Surrogate-model predictions:

At the ML model of the study of adsorption in HSE06 (starting from r2SCAN's structures) level, a (001)-oriented MnGe2Co3 surface (P4/mmm) shows an adsorption energy E_ads of CO calculated with the HSE06 hybrid functional of -1.42 eV.
According to ML-RPBE, a (10-11)-oriented Zr2Nb7Pb surface (R-3m) has a Cl adsorption energy (RPBE) of -2.35 eV.
At the ML-RPBE level, the (010) surface of NdPdC2 (Cc) shows a N adsorption energy (RPBE) of -0.26 eV.
At the ML-r2SCAN level, a (11-23)-oriented Ca2Mn6Co2Si13 surface (R3) shows a r2SCAN-calculated hydrogen adsorption energy ΔE_H of -0.58 eV.
At the ML-r2SCAN level, the (10-14) surface of AlGeBi (R-3m) shows a r2SCAN-calculated hydrogen adsorption energy ΔE_H of -0.05 eV.
According to an ML model of the study of adsorption in HSE06 (starting from r2SCAN's structures), the (21-31) surface of Fe3ZnGe (R-3m) has an E_ads(N) from HSE06 of -0.41 eV.
At the ML-RPBE level, a (100)-oriented NdMgNi4 surface (F-43m) shows an O adsorption energy (RPBE) of -1.06 eV.
According to an ML model of the study of adsorption in HSE06+D4 (starting from r2SCAN's structures), the (110) surface of BaMn2O3 (Immm) has a F adsorption energy (HSE06+D4) of -1.04 eV.